Estimated by a model fitted to DFT

Formula; Functional; Remark; Work of interfacial separation [J/m^2]
LaRh2(111) on a MgB9N(0001) substrate; ML-estimated r2SCAN+rVV10; this method failed a lab check: work of separation; 3.13
Ti3B4(001) on a CsCuO(110) substrate; ML-estimated r2SCAN+rVV10; this method failed a lab check: work of separation; 0.3